Estimated by a model fitted to DFT

We ran surrogate r2SCAN+rVV10 on the MgB2(10-10)/SrSn(111) interface and found that its work of separation is 1.98 J/m². We ran surrogate r2SCAN+rVV10 on the AlSb(100)/Li2Se(110) interface and found that its work of separation is 0.59 J/m². When the CuSe2(101)/PdAs2(100) interface is calculated with surrogate r2SCAN+rVV10, the work of separation is 0.9 J/m². We ran surrogate r2SCAN+rVV10 on Fm-3m Cu(110) on P6/mmm AlB2(0001) and found that its work of separation is 3.33 J/m². We ran surrogate r2SCAN+rVV10 on R-3m Bi4Se3(0001) on P-6m2 GaSe(0001) (remark: this method failed a lab check: work of separation) and found that its work of separation is 0.25 J/m². We ran surrogate r2SCAN+rVV10 on the IrSi(011)/Y2BiO2(001) interface and found that its work of separation is 2.83 J/m². When the CsS(011)/ScN(100) interface is calculated with surrogate r2SCAN+rVV10, the work of separation is 0.35 J/m². When I4/mmm Mn2Au(103) on Pm-3m BaMoO3(110) is calculated with surrogate r2SCAN+rVV10, the work of separation is 1.71 J/m². When F-43m CuCl(110) on P-3m1 Sm2O2Se(01-11) is calculated with surrogate r2SCAN+rVV10, the work of separation is 0.55 J/m². We ran surrogate r2SCAN+rVV10 on the wurtzite CuI(11-20)/Sr2SnS4(100) interface and found that its work of separation is 0.31 J/m². We ran surrogate r2SCAN+rVV10 on P-6m2 WN(0001) on Im-3m Na(100) and found that its work of separation is 2.8 J/m². We ran surrogate r2SCAN+rVV10 on Fm-3m CoSi2(111) on P4/mbm Nb3B2(100) and found that its work of separation is 3.82 J/m².